Surrogate-model predictions

polar orthorhombic HfO2 (Pca21), Be_Hf-La_Hf complex / ML-HSE06 / binding energy (positive if they attract) (Be_Hf(0) + La_Hf(-1) → Be_Hf–La_Hf(-1)): 1.48 eV
silicon-I, aluminum substitutional next to a vanadium interstitial defect / estimated HSE06 / pair binding energy (energy released on pairing) for neutral pair from neutral constituents: 1.69 eV
β-Ga2O3, N replacing an O atom next to substitutional P on the O sublattice / surrogate HSE06 / complex binding energy for total charge +2: 2.39 eV
wurtzite GaN, silicon substituting for gallium next to titanium replacing a gallium atom / estimated HSE06 / binding energy for E_F pinned at the conduction band's bottom: 0.08 eV
rhombohedral LaAlO3 (R-3c), Mo substituting for Al as a nearest neighbour of a single Al vacancy / estimated HSE06 / binding energy of the complex formed via Mo_Al(+2) + v_Al(-3) → Mo_Al–v_Al(-1): 1.12 eV
alpha-quartz SiO2, As_Si-Na_i pair / ML-HSE06 / binding energy with pair and constituents neutral: 4.71 eV
4H-SiC (P63mc), nearest-neighbor pair of a lithium atom at an interstitial site and interstitial carbon / ML-predicted HSE06 / binding energy (positive if they attract) (C_i(-1) + Li_i(+1) → C_i–Li_i(0)): 1.93 eV
zinc-blende InP, extra, interstitial beryllium atom beside titanium replacing an indium atom / surrogate HSE06 / binding energy for all-neutral constituents: 0.44 eV